Machine-learning estimates for materials that may not exist (not calculations).

At the ML-DD-r2SCANH with spin-orbit coupling level, FrRbI$_{2}$ [P4/nmm] shows an estimated band-gap energy of 5.99 eV. According to ML-r2SCAN+rVV10, KHg$_{3}$P$_{3}$ [I23] has a bulk modulus B$_{0}$ of 36.1 GPa. At the ML-r2SCAN+rVV10 level, Mg$_{2}$N$_{2}$Se [C2/m] shows an estimated band-gap energy of 1.24 eV. At the ML-r2SCAN+rVV10 level, CsCdYBr$_{6}$ [P$\bar{3}$1c] shows an effective mass of a hole (m*$_{h}$) of 8.4 m₀. At the ML-r²SCAN level, one gadolinium and one titanium atom with their lattice sites swapped in Gd$_{2}$Ti$_{2}$O$_{7}$ pyrochlore (charge: 0) shows an energy cost of swapping two nearby atoms of 2.12 eV. According to ML-r2SCAN+rVV10, Bi(0001) on B-ended MoB2(0001) (rhombohedral MoB2 structure) (remark: this method failed a lab check) has a work of separation of 0.91 J m⁻². At the ML-r2SCAN with HSE06 band edges level, a zirconium-for-yttrium substitution in CsY$_{3}$Cu$_{2}$Te$_{6}$ [C2/m] (remark: further charges may be stable) shows a trap level E$_{t}$ − E$_{v}$ (+1/0) of 0.71 eV. According to ML-r2SCAN with HSE06's shift, Ti–Nb–O glass (18.4 at.% Ti, 12.8 at.% Nb and 68.8 at.% O) (remark: a learned potential made the glass; this method failed a lab check) has an estimated Tauc optical gap of 4.06 eV.